{"compound": "AgHgCdInS4", "space_group": "Pc", "method": "ML-HSE", "electronic permittivity": 5.97}
{"compound": "Ba2C3", "space_group": "C2/m", "method": "ML-r²SCAN", "electronic permittivity by r2SCAN": 6.76}
{"compound": "Mg2Sn2O4(O2)", "space_group": "C2", "method": "ML-r²SCAN", "electronic permittivity by r2SCAN": 3.57}
{"compound": "Ca2WTeO8", "space_group": "I-4", "method": "ML-r²SCAN", "electronic permittivity by r2SCAN": 3.60}